Estimates, from a fitted model

# ML-estimated band gap [eV]; ML-estimated enthalpy of formation from the elements [eV/atom]; ML-estimated thermal conductivity [W/(m K)]; ML-estimated volume per atom [Å³]; ML-estimated high-frequency dielectric constant
Cs$_{3}$Bi$_{1.8}$Sb$_{0.2}$Br$_{9}$ is 2.56 -1.4 0.23 38.5 4.20
Sr5Si2P6 is 1.61 -1.1 1.9 25.8 7.7
Lu$_{0.4}$Dy$_{0.6}$VO$_{4}$ is 3.63 -3.2 6.6 13.25 4.01
InAl$_{0.75}$Ga$_{0.25}$CuS$_{3.5}$ is 2.07 -0.9 1.7 21.0 5.8
YH$_{4}$C$_{6}$N$_{2}$O$_{7}$ is 3.81 -1.0 2.1 11.16 2.86
Na2CaGeS4 (R3c) is 3.72 -1.4 1.5 22.3 4.29
Be(ScSe$_{2}$)$_{2}$ is 1.48 -1.6 2.5 22.1 7.0
cesium zinc indium selenide (CsZn4In5Se12) is 2.03 -0.79 1.2 27.5 6.0
Sc$_{0.26}$Al$_{0.21}$Fe$_{2.34}$O$_{4}$ is 2.15 -2.0 6.6 10.36 5.6
BaCeAgS$_{3}$ is 2.10 -1.9 0.9 25.4 5.6
BAs$_{0.54}$Sb$_{0.46}$ is 1.54 0.01 240 15.47 9.7
Ge0.05Pb0.95Se0.93S0.07 is 0.27 -0.48 1.2 28.3 21.6
Mn$_{2}$TeO$_{6}$ is 1.96 -1.7 9 10.88 5.2
F$_{3}$Bi$_{2}$S$_{2}$ is 1.88 -1.5 1.0 18.82 6.1
Sr$_{2}$LaNbO$_{6}$ is 3.99 -3.3 1.7 14.84 4.28
BaSr$_{5}$S$_{5.4}$Te$_{0.6}$ is 3.68 -2.4 2.5 29.0 4.52
cubic Ba$_{1.92}$Sr$_{0.08}$ScSbO$_{6}$ (Fm-3m) is 4.19 -3.1 5.1 13.84 4.08
Sr3InN3 is 1.22 -0.70 2.7 20.1 6.1
K2Sc2Ag2W6O23 is 3.20 -2.3 1.4 14.30 4.09
orthorhombic Ba$_{2}$SmYTe$_{5}$ (Cmc2$_{1}$) is 1.27 -1.8 0.63 36.1 7.2
Te0.06S0.94 (P3121) is 2.43 -0.01 1.4 25.8 5.5
Tm$_{4}$AlSbO$_{9}$ is 4.01 -3.4 1.6 13.46 3.83
Ce$_{0.9}$Sn$_{0.1}$O$_{2}$ is 3.10 -3.6 7.3 13.46 5.5
cubic Cs$_{0.2}$Rb$_{0.8}$F (Fm-3m) is 9.85 -2.9 1.1 23.5 2.02